ML-HSE06+SOC gives the junction between SiGe (Ge content 90.625%) and AlGaAs (Al content 56.25%), (110) orientation, at the in-plane lattice constant of GaAs (remark: this method failed a lab check) a valence band offset ΔEv (positive if lower in Al0.5625Ga0.4375As) of 0.9 eV.

ML-HSE06+SOC gives the junction between InGaAs (In content 31.25%) and AlGaAs (Al content 93.75%), (001) orientation, at the in-plane lattice constant of GaSb (remark: this method failed a lab check) a valence band offset ΔEv (positive if lower in Al0.9375Ga0.0625As) of 0.4 eV.

ML-HSE06+SOC gives In0.375Ga0.625As/In0.5Al0.5As0.5Sb0.5 on InP(001) (remark: this method failed a lab check) a valence band offset ΔEv (positive if lower in In0.5Al0.5As0.5Sb0.5) of -0.3 eV.

ML-HSE06+SOC predicts that the junction between In0.125Al0.6875Ga0.1875N and In0.1875Al0.125Ga0.6875N, (0001) orientation, at the in-plane lattice constant of AlN (remark: this method failed a lab check) has a valence band offset ΔEv (positive if lower in In0.1875Al0.125Ga0.6875N) of -0.5 eV.

ML-HSE06+SOC predicts that the junction between CdZnO (Cd content 25%) and InAlN (In content 31.25%), (0001) orientation, at the in-plane lattice constant of ZnO (remark: this method failed a lab check) has a valence band offset ΔEv (positive if lower in In0.3125Al0.6875N) of 0.2 eV.

ML-HSE06+SOC predicts that the junction between In0.8125Ga0.1875As0.9375Sb0.0625 and gallium antimonide, (001) orientation, at the in-plane lattice constant of GaSb (remark: this method failed a lab check) has a valence band offset ΔEv (positive if lower in GaSb) of -0.4 eV.

ML-HSE06+SOC predicts that the junction between Zn0.625Mg0.375S0.375Se0.625 and SiGe (Ge content 65.625%), (001) orientation, at the in-plane lattice constant of Si (remark: this method failed a lab check) has a valence band offset ΔEv (positive if lower in Si0.34375Ge0.65625) of -1.7 eV.

ML-HSE06+SOC predicts that the junction between InAlP (In content 56.25%) and GaAs0.75P0.125Sb0.125, (001) orientation, at the in-plane lattice constant of GaAs0.75P0.25 (remark: this method failed a lab check) has a valence band offset ΔEv (positive if lower in GaAs0.75P0.125Sb0.125) of -0.9 eV.

ML-HSE06+SOC gives the junction between SiGe (Ge content 31.25%) and SiGe (Ge content 37.5%), (001) orientation, at the in-plane lattice constant of Si (remark: this method failed a lab check) a valence band offset ΔEv (positive if lower in Si0.625Ge0.375) of -0.1 eV.

ML-HSE06+SOC predicts that the junction between In0.1875Al0.0625Ga0.75As and germanium, (110) orientation, at the in-plane lattice constant of Si0.8125Ge0.1875 (remark: this method failed a lab check) has a valence band offset ΔEv (positive if lower in Ge) of -0.5 eV.

ML-HSE06+SOC predicts that the junction between In0.375Ga0.625As0.8125Sb0.1875 and Al0.75Ga0.25As0.25Sb0.75, (110) orientation, at the in-plane lattice constant of GaAs0.625Sb0.375 (remark: this method failed a lab check) has a valence band offset ΔEv (positive if lower in Al0.75Ga0.25As0.25Sb0.75) of -0.1 eV.

ML-HSE06+SOC gives the junction between ZnMgSe (Zn content 43.75%) and Cd0.6875Mg0.3125S0.75Te0.25, (001) orientation, at the in-plane lattice constant of GaAs (remark: this method failed a lab check) a valence band offset ΔEv (positive if lower in Cd0.6875Mg0.3125S0.75Te0.25) of -0.6 eV.

ML-HSE06+SOC gives the junction between InAlSb (In content 6.25%) and In0.1875Al0.8125As0.375Sb0.625, (001) orientation, at the in-plane lattice constant of In0.75Al0.25As (remark: this method failed a lab check) a valence band offset ΔEv (positive if lower in In0.1875Al0.8125As0.375Sb0.625) of 0.2 eV.

ML-HSE06+SOC predicts that In0.25Ga0.75As/In0.8125Al0.1875As0.625P0.375 on In0.25Al0.75As(001) (remark: this method failed a lab check) has a valence band offset ΔEv (positive if lower in In0.8125Al0.1875As0.625P0.375) of 0.1 eV.

ML-HSE06+SOC gives the junction between GaAsSb (Sb content 50%) and cadmium sulfide, (001) orientation, at the in-plane lattice constant of InP (remark: this method failed a lab check) a valence band offset ΔEv (positive if lower in CdS) of 1.8 eV.

ML-HSE06+SOC predicts that the junction between SiGe (Ge content 28.125%) and SiGe (Ge content 50%), (110) orientation, at the in-plane lattice constant of Ge (remark: this method failed a lab check) has a valence band offset ΔEv (positive if lower in Si0.5Ge0.5) of -0.1 eV.

ML-HSE06+SOC gives the junction between Al0.875Ga0.125P0.125Sb0.875 and AlAsSb (Sb content 81.25%), (001) orientation, at the in-plane lattice constant of GaSb (remark: this method failed a lab check) a valence band offset ΔEv (positive if lower in AlAs0.1875Sb0.8125) of 0.1 eV.

ML-HSE06+SOC gives the junction between InAlP (In content 87.5%) and GaAsSb (Sb content 87.5%), (001) orientation, at the in-plane lattice constant of In0.625Al0.375As (remark: this method failed a lab check) a valence band offset ΔEv (positive if lower in GaAs0.125Sb0.875) of -1.1 eV.

ML-HSE06+SOC gives the junction between InAlP (In content 6.25%) and Hg0.375Zn0.625S0.0625Se0.9375, (001) orientation, at the in-plane lattice constant of In0.0625Ga0.9375As (remark: this method failed a lab check) a valence band offset ΔEv (positive if lower in Hg0.375Zn0.625S0.0625Se0.9375) of -0.2 eV.

ML-HSE06+SOC gives the junction between germanium and In0.125Ga0.875As0.8125P0.1875, (001) orientation, at the in-plane lattice constant of Cd0.625Mg0.375S (remark: this method failed a lab check) a valence band offset ΔEv (positive if lower in In0.125Ga0.875As0.8125P0.1875) of 0.6 eV.

ML-HSE06+SOC gives the junction between AlAsP (P content 37.5%) and In0.5Al0.5As0.6875P0.3125, (110) orientation, at the in-plane lattice constant of In0.5625Ga0.4375As (remark: this method failed a lab check) a valence band offset ΔEv (positive if lower in In0.5Al0.5As0.6875P0.3125) of -0.1 eV.

ML-HSE06+SOC predicts that the junction between In0.0625Al0.8125Ga0.125N and InAlN (In content 6.25%), (0001) orientation, at the in-plane lattice constant of GaN (remark: this method failed a lab check) has a valence band offset ΔEv (positive if lower in In0.0625Al0.9375N) of 0.1 eV.

ML-HSE06+SOC gives the junction between Al0.125Ga0.875As0.5Sb0.5 and AlAsSb (Sb content 31.25%), (001) orientation, at the in-plane lattice constant of In0.5Ga0.5Sb (remark: this method failed a lab check) a valence band offset ΔEv (positive if lower in AlAs0.6875Sb0.3125) of 0.4 eV.

ML-HSE06+SOC predicts that the junction between GaAsSb (Sb content 12.5%) and AlAsP (P content 12.5%), (001) orientation, at the in-plane lattice constant of GaAs (remark: this method failed a lab check) has a valence band offset ΔEv (positive if lower in AlAs0.875P0.125) of 0.9 eV.